ML estimates for materials that may not exist (not calculations)

When the Co(0001)–CaF₂(110) (fluorite structure) interface is calculated with ML-r²SCAN+rVV10 with HSE06 band edges, the Schottky barrier height for electrons is 4.3 eV.

When Ti6PtN4 (Cmcm) is calculated with ML-r²SCAN, the plasma frequency is 3.1 eV.

We ran an ML model of a dielectric-dependent hybrid + SOC on the YLuO₃/KNb₀.₅Sb₀.₅O₃ heterojunction on BaSnO₃(001) (remark: this method failed a lab check) and found that its conduction band step from YLuO₃ to KNb₀.₅Sb₀.₅O₃ is -2.7 eV.

When the (116) surface of MgRh2Ag (I4/mmm) is calculated with ML-GGA-PBEsol, the workfunction is 4.5 eV.